Estimates from a network trained on simulations for known or invented materials (not simulated directly)

trigonal YCrTeO$_6$ (space group P$\bar{3}$1c, no. 163), Cr_Te–Te_Cr double antisite, charge: 0 / ML-r²SCAN+U / close anti-site pair energy: 2.60 eV
orthorhombic Y$_2$CuMnSe$_5$ (space group Cmc2$_1$, no. 36), Cu_Mn–Mn_Cu double antisite, charge: 0 / ML-r²SCAN / close anti-site pair energy: 0.32 eV
orthorhombic silver indium disulfide, substitutional Sn impurity at the In site / ML-HSE06 (remark: further charges may be stable) / (-1/0) thermodynamic transition level above the valence band edge: 1.65 eV
I$\bar{4}$2d CuAlSe$_2$(110)/Fm$\bar{3}$m CaF$_2$(110) interface / ML-r²SCAN+rVV10 with HSE06 band edges / valence band offset E$_v$(CuAlSe$_2$) − E$_v$(CaF$_2$): 5.53 eV
amorphous GeO2 on InGaP2 / ML-r²SCAN with hybrid band edges (remark: a learned potential made the glass; this method failed a lab check) / conduction band offset E$_c$(GeO$_2$) − E$_c$(InGaP$_2$): 0.99 eV
rhombohedral SnMo$_2$O$_6$ (space group R3m, no. 160) / ML-HSE06 / estimated E$_g$: 1.43 eV
orthorhombic CaLaPt$_{10}$ (space group Pmmm, no. 47) / ML-r²SCAN / ρ(300 K): 20.3 μΩ·cm
monoclinic BaGeI$_4$ (space group C2/m, no. 12) / ML-r²SCAN+rVV10 / effective hole mass: 1.26 m₀
orthorhombic cobalt mononitride (111) (space group Cmcm, no. 63) / ML-RPBE / DFT (RPBE) adsorption energy for H*: -0.51 eV
rhombohedral O$_4$NiSi (space group R$\bar{3}$, no. 148) / ML-r²SCAN / bulk modulus K: 98 GPa
hexagonal TaCoCr (10$\bar{1}$2) (space group P6$_3$/mmc, no. 194) / ML-r²SCAN / specific surface energy: 2.80 J m-2
cubic Mg$_3$ZnSe$_4$ (space group P$\bar{4}$3m, no. 215), substitutional Br impurity at the Se site / ML-HSE06 (remark: further charges may be stable) / (0/+1) thermodynamic transition level above the valence band edge: 3.23 eV